HfTh₂ZrNb₄C₈ [No. 8], Hf and C on each other's sites, charge: 0 | ML-r²SCAN | energy required to interchange two atoms on nearby lattice sites 7.1 eV
AgCuSb₂Te₄ [No. 82] | ML-r2SCAN and r2SCAN+rVV10 | electronic part of the relative permittivity (ε_el) 22
amorphous Sb70Mg23Ta7 oxide | ML-HSE (remark: a learned potential made the glass) | estimated bandgap energy with band tails included 3.8 eV
Mg₂TaVO₇ [No. 2] | ML-r2SCAN+rVV10 | formation energy -3.0 eV per atom
(001)-oriented Sr₅Zn₃GeAs₆P₂ surface [No. 2] | ML-r²SCAN | DFT-r2SCAN adsorption energy of atomic carbon 3.9 eV
Ra₃La₄W₃O₁₈ [No. 88] | ML-r²SCAN | m_h 8 m_0
SrWO₄ [No. 125], N_O | ML-r2SCAN with HSE06 band edges (remark: further charges may be stable) | charge-state transition level (0/-) referenced to the VBM 2.5 eV
Na₂CaV₃O₉ [No. 14] | ML-r2SCAN+U | electron effective mass m* 14 m_0